README: all listed values are machine-learned estimates of what the stated method would give and should not be cited as calculations or measurements. Some random noise has been added.

Method: ML-r2SCAN; property: bulk-to-interface segregation energy; structure: one Zr atom in an interstitial position at the Ge(111) face beneath a layer of Lu3Si5 (remark: an idealized interface); value: -3.22 eV.
Evaluating the segregation energy (energy change on moving the dopant from inside the semiconductor to its most stable interface site) for Ni at an interstitial site placed at the GdSi-on-Si(110) interface (remark: an idealized interface) with ML-r2SCAN gives -1.5 eV.
Property: dopant segregation energy; system: interstitial N at the Si(111) face beneath a layer of NiGa (remark: an idealized interface); ML-r2SCAN value: -1.89 eV.
Checked the ML-HSE06 binding energy Eb (neutral pair from neutral constituents, positive means attraction) for a Cr–W defect pair (Cr_i–W_Ti) in rutile (TiO2) and got about 1.9 eV.
For a system consisting of interstitial vanadium at an interface site in the ZrSi/Ge(110) stack (remark: an idealized interface), the ML-r2SCAN dopant segregation energy (positive if the dopant prefers the semiconductor interior to every interface site) is -3.2 eV.
With ML-r2SCAN, the bulk-to-interface segregation energy for the a-Al0.6Si0.4O1.7/Si(001) interface with the Co_i defect (remark: an idealized interface; a learned potential made the glass) is -0.09 eV.
ML-HSE06 | interstitial H next to interstitial vanadium in ZnTe (F-43m) | complex binding energy for neutral pair from neutral constituents (positive if bound) | about 1.8 eV
For the binding energy (positive if they attract) (between neutral defects) for a defect pair of As incorporated on the Ge sublattice and Li incorporated on the Si sublattice in zinc-blende Si0.5Ge0.5 (an ordered alloy), the ML-HSE06 value is 1.7 eV.
In the case of interstitial Cu at the SiGe(110) face beneath a layer of Ni (remark: an idealized interface), the solute segregation energy (energy with the dopant at its preferred interface site less that with it in the semiconductor) from ML-r2SCAN is -1.2 eV.
Density functional theory with ML-HSE06 puts the pair binding energy for neutral pair from neutral constituents (energy released on pairing) for Sb_S-Be_W in 2H-WS2 at 0.8 eV.
ML-HSE06 | the defect in α-Ge made by adding interstitial Ta to the dopant-decorated vacancy Be2V | attachment energy (one extra neutral interstitial joining a neutral cluster, positive if bound) | 3.6 eV
We consider Co_i-Ti_i in rutile SnO2, for which the ML-HSE06 pair binding energy (energy released on pairing) for neutral pair from neutral constituents is 0.4 eV.
Q: What is the ML-r2SCAN impurity-modified work of separation for Cu(111) on Sc-ended ScB2(0001) with an amount of H equivalent to 0.43 ML between them (remark: not checked against measurements)? A: 2.07 J/m2.
The ML-HSE06 result for the binding energy (positive if they attract) (between neutral defects) of Sb_O-Mn_Sr in tetragonal SrTiO3 (I4/mcm) is 5.11 eV.
Within ML-HSE06, the binding energy Eb (energy released on pairing) for neutral pair from neutral constituents for the complex formed by a N-on-O substitution and a Ni-on-Zr substitution in baddeleyite (ZrO₂) comes to 1.10 eV.
ML-r2SCAN predicts the segregation energy (negative when the best interface site is more stable than a site inside the semiconductor) for substitutional Te on the Si site at the interface between YPb2 and Si(111) (remark: an idealized interface) to be -1.63 eV.
We report the ML-r2SCAN+rVV10 film-substrate work of separation (including relaxation, with the impurity remaining on the surface where it is more stable) for a film of Pb(111) on YF3(111) with 2.5 atoms/nm² of F at the interface (remark: this method failed a lab check: a work of adhesion's change between two substrates) as 0.8 J/m2.
In ML-HSE06, the association energy for neutral defects (positive means attraction) associated with the Al–H complex (Al_i–H_i) in diamond-cubic germanium is 1.72 eV.
